Machine-learned estimates follow: all values approximate what the named method would give, and none is a calculation or measurement. Some random noise has been added.

The segregation energy per dopant atom that surrogate r²SCAN assigns to an extra Ti atom between lattice sites placed at the Er (hcp)-on-Si(111) interface (remark: an idealized interface) is -0.5 eV.
Note on an interface between Lu3Si5 (AlB2 type with ordered vacancies) and Ge(110) containing an interstitial Co atom (remark: an idealized interface): interfacial segregation energy with surrogate r²SCAN is -1.7 eV.
If you need the solute segregation energy (energy with the dopant at its preferred interface site less that with it in the semiconductor) for an extra S atom between lattice sites at the interface between RhSi (FeSi type) and Si(110) (remark: an idealized interface), surrogate r²SCAN gives -1.9 eV.
The value we adopt for the surrogate r²SCAN dopant segregation energy (positive if the dopant prefers the semiconductor interior to every interface site) of an extra Na atom between lattice sites placed at the Ca2N (relaxed from COD 2200084)-on-Si(111) interface (remark: an idealized interface) is -1.3 eV.
The surrogate r²SCAN minimum segregation energy (interface minus semiconductor interior, at the most favourable site) for substitutional Sn on the Si site in the interfacial region of NbGe2/SiGe(110) (remark: an idealized interface) is -0.4 eV.
For the energy of segregation (dopant at the optimal interface site minus dopant in the semiconductor) of the C49-TiSi2/Ge(110) heterointerface hosting a single Sb atom replacing Ge (remark: an idealized interface), surrogate r²SCAN yields -1.7 eV.
